# Predictions of a model fitted to DFT for real and hypothetical materials (not first-principles results)

BaNi6Si4 (P-6m2) by ML-r2SCAN => lateral contraction ratio ν 0.32
V15Cu10Si3O44 (P2/m) by ML-r2SCAN+U => logarithmic volume derivative of the magnetic moment 0.4
Ti6In7DyO24 (P1) by ML-r2SCAN => atomization energy per atom with SOC 5.7 eV per atom
HfBa2P2N6 (R-3m), neutral v(N) by ML-r2SCAN => total magnetic moment difference (cell with one vacancy minus perfect cell) 0.30 μ_B
HfSn3 (Pm-3m) by ML-r2SCAN => estimated energy gap including spin-orbit interaction 0.0 eV
UCrSe4 (P2_1/m) by ML-r2SCAN+rVV10 => elastic constant C44 23 GPa
Cr4Y2CsHO16 (Cm) by ML-r2SCAN => m_h* (DOS) 10 m_0
Ba3TeS2 (Immm) by ML-r2SCAN+rVV10 shifted to the HSE06 gap => optical absorption coefficient for vertical transitions at a wavelength of 589 nm 0 per μm
C8H16GaN8Pt (P-1) by ML-r2SCAN+rVV10 => bulk modulus of elasticity 12 GPa
Ba2CaCrP4 (Pmmn) by ML-r2SCAN + SOC => spin-orbit-induced spin splitting in the valence band 0.0 meV
CdTi6N (R-3m) by ML-r2SCAN => estimated energy gap including spin-orbit interaction 0.0 eV
TiW(110) [bcc (110)] contact to HgCdO2(100) by ML-r2SCAN+rVV10 with HSE06 band edges (remark: this method failed a lab check) => Schottky barrier to the valence band 1.8 eV